Estimated by a model fitted to DFT

β-Ga2O3, one Mn atom in an interstitial position paired with interstitial Ga at nearest-neighbour distance
functional: estimated HSE06
remark: shallow levels aren't counted
ε(+4/+3) above the valence band maximum: 2.45 eV

hafnon, HfSiO4, substitutional Nb on the Hf site with a single Si atom replacing O as its nearest neighbour
functional: ML-estimated HSE06
remark: shallow levels aren't counted
ε(-1/-2) above the valence band maximum: 4.91 eV

zircon, ZrSiO4, single Nb atom replacing Zr immediately neighbouring Ag substituting for Zr
functional: ML-estimated HSE06
remark: shallow levels aren't counted
transition level above valence band (0/-1): 1.39 eV

α-Al2O3 in R-3c, nickel on the aluminum site paired with tantalum on the aluminum site
functional: ML-estimated HSE06
remark: shallow levels aren't counted
-2/-3 ionization level above the VBM: 7.53 eV

crystalline InGaZnO4, with Ga and Zn ordered in rows, iron substituting for zinc next to a selenium atom occupying an oxygen site
functional: surrogate HSE06
remark: shallow levels aren't counted
transition level above valence band (+2/+1): 0.72 eV

monoclinic HfO2, Si replacing a Hf atom paired with interstitial Co
functional: ML-estimated HSE06
remark: shallow levels aren't counted
-1/-2 ionization level above the VBM: 5.17 eV

rutile GeO2 in P42/mnm, Mo on Ge's site next to interstitial vanadium (V, which isn't a vacancy)
functional: surrogate DFT-HSE06
remark: shallow levels aren't counted
charge-state transition level (2+/+) referenced to the VBM: 2.52 eV

diamond cubic Si in Fd-3m, interstitial Li beside a Cu_i interstitial
functional: ML-estimated HSE06
remark: shallow levels aren't counted
ε(+1/0) − E_V: 0.93 eV

β-Si3N4, Ge in place of one Si atom next to a P_Si substitution
functional: estimated HSE06
remark: shallow levels aren't counted
-3/-5 level relative to the VBM: 5.65 eV

rhombohedral LaAlO3, I on the O sublattice in the first coordination shell of I at a site normally held by O
functional: ML-predicted HSE06
remark: shallow levels aren't counted
energy of the +6/+5 transition above the valence band top: 0.23 eV

bixbyite Y2O3, P on O's site next to interstitial H
functional: surrogate HSE06
remark: shallow levels aren't counted
0/-2 thermodynamic level (from VBM): 4.27 eV

Cu2O in Pn-3m, Te on O's site next to interstitial O
functional: ML-estimated HSE06
remark: shallow levels aren't counted
energy of the +2/+1 transition above the valence band top: 0.5 eV

monoclinic ZrO2 in P21/c, C atom occupying a Zr site next to substitutional S on the O sublattice
functional: estimated HSE06
remark: shallow levels aren't counted
-2/-4 level, VBM-referenced: 4.81 eV

bixbyite Sc2O3, Co_i defect directly beside Ni on the Sc sublattice
functional: ML-predicted HSE06
remark: shallow levels aren't counted
thermodynamic -1/-2 level above the valence band: 4.79 eV

3C-SiC, As at a site normally held by Si immediately neighbouring B at a site normally held by C
functional: surrogate HSE06
remark: shallow levels aren't counted
+1/0 thermodynamic level (from VBM): 0.15 eV

zincite (ZnO), Ga on O's site next to a vacancy of O
functional: ML-predicted HSE06
remark: shallow levels aren't counted
ε(+3/+1) − E_V: 1 eV

zinc-blende CdTe, substitutional silver on the cadmium sublattice paired with phosphorus on the tellurium site
functional: ML-predicted HSE06
remark: shallow levels aren't counted
transition level above valence band (0/-1): 0.58 eV

BN in F-43m, nearest-neighbor pair of a V_N vacancy and Ti on the B site
functional: ML-estimated HSE06
remark: shallow levels aren't counted
+1/0 charge-state transition energy above the VBM: 2.86 eV

A-type La2O3, O vacancy paired with a Cu interstitial
functional: estimated HSE06
remark: shallow levels aren't counted
ε(-1/-3) above the valence band maximum: 4.98 eV

fluorite CeO2, Mg at a site normally held by Ce immediately neighbouring Al occupying one Ce site
functional: ML-estimated HSE06
remark: shallow levels aren't counted
-1/-3 level relative to the VBM: 1.45 eV

zinc-blende ZnSe, C on the Se site paired with a N_Se substitution
functional: ML-estimated HSE06
remark: shallow levels aren't counted
-2/-3 ionization level above the VBM: 1.41 eV

bixbyite In2O3, complex of boron replacing an indium atom and chlorine replacing an oxygen atom
functional: ML-estimated HSE06
remark: shallow levels aren't counted
E(+2/+1) − E_VBM: 0.17 eV

zinc-blende GaSb, P on Ga's site next to interstitial Cr
functional: surrogate HSE06
remark: shallow levels aren't counted
transition level above valence band (+2/+1): 0.17 eV

2H-MoS2 in P63/mmc, one B atom in place of a host Mo atom next to the Al_Mo substitutional defect
functional: surrogate HSE06
remark: shallow levels aren't counted
-3/-4 level relative to the VBM: 1.41 eV